AgCd2GaS4 (space group I-42m, No. 121), temperature: 300 K by ML-r2SCAN => κL (isotopically pure) 2.2 W/mK
Ba2LaPaS6(001) (space group P21/c, No. 14), from the bulk band edges by ML-r2SCAN+rVV10 => E_vac − E_VBM 4.8 eV
amorphous As45S40Se15 by ML-r2SCAN+D3 (remark: a learned potential made the glass) => energy of formation (E_form) 0.0 eV/atom
TaMn2Pt (space group P4/mmm, No. 123), neutral Pt vacancy (V_Pt), Pt-rich by ML-r2SCAN => energy of formation 3.5 eV